Approximate values from a learned model for materials that may not exist:

ML-r2SCAN gives tetragonal MnZn5Ir2 in No. 139 a formation enthalpy of -0.2 eV/atom.
ML-r2SCAN+U predicts that BaP3O8 in P21/m has a m_h of 7 m_e.
an ML model of a dielectric-dependent hybrid with spin–orbit coupling gives the SrTi0.25Sn0.75O3/Ba0.5Ca0.5Hf0.25Ti0.75O3 interface on Ba0.5Ca0.5Zr0.75Ti0.25O3(001) (remark: this method failed a lab check) a VBO (first layer − the second layer) of -0.5 eV.
ML-r2SCAN gives orthorhombic NaSi20H15C19 in No. 43 a shear elastic modulus of 39 GPa.
ML-r2SCAN with HSE06 band edges predicts that a V_Sn center in ordered inverse spinel magnesium orthostannate in No. 91 (remark: further charges may be stable) has a (0/+1) charge transition level above the VBM of 1.6 eV.
ML-HSE06 with spin–orbit coupling predicts that the Hg0.0625Zn0.9375S0.4375Se0.5625/Ge0.84375Si0.15625 interface on GaP0.375Sb0.625(001) (remark: this method failed a lab check) has a CBO (second layer − the first layer) of -0.1 eV.
ML-r2SCAN+rVV10 gives hexagonal LiSr2SiBr in No. 194 a predicted bandgap energy of 0.5 eV.
ML-HSEsol gives orthorhombic In2AlP3 in No. 36 a static relative permittivity of 11.
ML-r2SCAN+rVV10 with HSE06 band edges predicts that a Sb_Te center in orthorhombic ordered Zn0.5Cd0.5Te in No. 31 (remark: further charges may be stable) has a (-1/0) charge transition level above the VBM of 0.3 eV.
ML-r2SCAN predicts that Si0.54La0.46O0.94N0.55 glass (remark: a learned potential made the glass) has a formation energy per atom (ΔE_f) of -2.6 eV/atom.
ML-r2SCAN+rVV10 predicts that monoclinic CaPb2O2Te in No. 11 has an effective mass of electrons of 0.5 m_e.
ML-r2SCAN predicts that the NiSb2–AlGaN2 (000-1) interface has an interfacial energy γ of 2.1 J m⁻².
ML-r2SCAN+rVV10 predicts that trigonal Ba3MgNb2O9 (01-11) covered by cubic LiI (100) (remark: this method failed a lab check) has a W_sep of 0.8 J m⁻².
ML-r2SCAN+rVV10 gives tetragonal Li2ScSnP2 in No. 115 a shear elastic modulus of 29 GPa.
ML-r2SCAN gives LiAlSn in F-43m (at 300 K) a lattice thermal conductivity without isotope scattering of 15 W m-1 K-1.
ML-r2SCAN gives SrLa2SnC in P4/mmm a predicted bandgap energy of 0.0 eV.